Within an ML model of the study of a defect (r2SCAN, against HSE06's band edges, with one trapped carrier's self-interaction removed), the point defect B_i in Ca12Al14O33 (space group I-4, No. 82) (remark: further charges may be stable) is found to have a formation energy of the defect with the Fermi level at mid-gap, under growth conditions that favour it of 1.14 eV.
AgZnBiF6 (space group P-31c, No. 163) was studied in ML-r2SCAN meta-GGA (remark: without LO-TO splitting), where its highest-frequency Γ mode without LO–TO splitting equals 446 1/cm.
Nb(110) bonded to ScN(001) (rock salt type) was studied in ML-r2SCAN+rVV10 with HSE06 band edges, where its electron Schottky barrier equals -0.43 eV.
Within ML-r2SCAN meta-GGA, amorphous Al2O3 covered by Rh3Sc, with 4.5 interfacial O atoms per nm² (remark: a learned potential made the glass) is found to have an ideal work of separation with unrelaxed surfaces of 3.22 J m⁻².
Within ML-HSE06 with spin-orbit coupling where it matters, over all directions, Mg4Cd3Ni9O16 (space group R-3, No. 148) is found to have a me* of 0.36 mₑ.
the In0.8125Ga0.1875As0.875Sb0.125/In0.625Al0.375As0.8125Sb0.1875 interface on InP(001) was studied in ML-HSE06+SOC (remark: this method failed a lab check), where its band offset CBM(In0.625Al0.375As0.8125Sb0.1875) − CBM(In0.8125Ga0.1875As0.875Sb0.125) equals 0.49 eV.
The (111) surface of ZrCr12Zn3 (space group Im-3m, No. 229) was studied in ML-RPBE, where its RPBE-calculated nitrogen adsorption energy ΔE_N* equals -1.94 eV.
Within an ML model of a learned potential, amorphous Ga22Si9Sb26S43 is found to have a mass per unit volume of 3.94 g/cm³.
The (110) surface of Pb2Y2O7 (space group Fd-3m, No. 227) (from the bulk band edges) was studied in ML-r2SCAN+rVV10, where its ionization potential (IP) equals 6.05 eV.
Within ML-r2SCAN+rVV10, amorphous Al44P38Hf18 oxide (remark: a learned potential made the glass) is found to have a formation energy relative to the pure elements of -3.02 eV atom⁻¹.
The (100) surface of Ga4Sb3As (space group I-42m) was studied in ML-r2SCAN meta-GGA, where its surface energy per unit area equals 0.62 J m⁻².
Within ML-HSE06+SOC, GaAs0.875P0.125/GaAs0.1875P0.8125 on GaSb(001) (remark: this method failed a lab check) is found to have a band offset CBM(GaAs0.1875P0.8125) − CBM(GaAs0.875P0.125) of 0.13 eV.
The (103) surface of Ba2Cu6P5 (space group I4/mmm, No. 139) was studied in ML-DFT (PBEsol), where its surface energy per unit area equals 0.65 J m⁻².
Within ML-r2SCAN+rVV10, Sn(100) bonded to NbN(110) (rock salt type) (remark: this method failed a lab check) is found to have a work of separation W_sep of 2.03 J m⁻².
Within ML-r2SCAN meta-GGA, ScAu4Ga2Al (space group R-3m, No. 166) is found to have an E_f of -0.42 eV atom⁻¹.
Within ML-r2SCAN with HSE06's shift, amorphous 31.6Ta2O5-40.8SiO2-27.6HfO2 (mol%) (remark: a learned potential made the glass; this method failed a lab check) is found to have an estimated Tauc bandgap Eg of 5.01 eV.
Cd-doped Cu at 900 K was studied in ML-r2SCAN meta-GGA, where its free energy of solute segregation to grain boundaries equals -0.49 eV.
Within ML-r2SCAN meta-GGA, the (20-21) surface of As4NiRu (space group P-6) is found to have a surface energy per unit area of 1.05 J m⁻².
Within ML-DFT-LDA, the (10-17) surface of AuReN2 (space group R-3m, No. 166) is found to have a surface energy per unit area of 1.90 J m⁻².
Ga at infinite dilution in Zr (space group P6/mmm, No. 191) was studied in ML-r2SCAN meta-GGA, where its heat of solution ΔH_sol from the pure element equals -0.85 eV.
Within ML-r2SCAN meta-GGA, HfRu in contact with AlGaAs2(001) is found to have an interfacial energy σ of 1.13 J m⁻².
Within ML-HSE06 on a learned potential's paths, migration of the O vacancy in ZnHfO3 (space group R-3, No. 148) (ion charge: -2, path: the easiest) is found to have an E_mig of 0.73 eV.
The (10-1) surface of LiScP2O7 (space group P21) was studied in ML-r2SCAN meta-GGA, where its surface energy per unit area equals 0.69 J m⁻².
GaSb/In0.5625Al0.3125Ga0.125As0.75Sb0.25 on GaSb(110) was studied in ML-HSE06+SOC (remark: this method failed a lab check), where its band offset VBM(GaSb) − VBM(In0.5625Al0.3125Ga0.125As0.75Sb0.25) equals 0.49 eV.